# Learned estimates of DFT results for possibly hypothetical materials (not calculations)

ML-DFT-r2SCAN run on Bi2Ti3O9 (bismuth titanium oxide) (Cc, #9), neutral vacancy on the Bi sublattice, Bi-rich conditions finished: formation energy E_f = 6.00 eV
ML-DFT-r2SCAN run on ZrY7Ag2Si6As4 (R3m, #160), neutral vacancy on the Y sublattice, Y-rich conditions finished: formation energy E_f = 4.69 eV
ML-DFT-r2SCAN run on CuGe2NaSe4 (I-42m, #121), neutral vacancy on the Se sublattice, Se-rich conditions finished: formation energy E_f = 1.51 eV
ML-r2SCAN+rVV10 run on Sm3ScS6 (R-3), neutral Sm vacancy, Sm-rich finished: formation energy E_f = 9.12 eV
ML-DFT-HSE06 run on lanthanum lutetium oxide (Ibca, #73), neutral vacancy on the O sublattice, O-rich conditions finished: formation energy E_f = 6.57 eV
ML-DFT-r2SCAN run on intermetallic Na2Y5Be3Zn5 (C2, #5), neutral vacancy on the Zn sublattice, Zn-rich conditions finished: formation energy E_f = 1.18 eV
ML-DFT-r2SCAN run on intermetallic Ba6Ni3In (P21/m, #11), neutral vacancy on the Ni sublattice, Ni-rich conditions finished: formation energy E_f = 0.00 eV
ML-DFT-r2SCAN run on As5Sn3 (Pmmn), neutral As vacancy, As-rich finished: formation energy E_f = 0.77 eV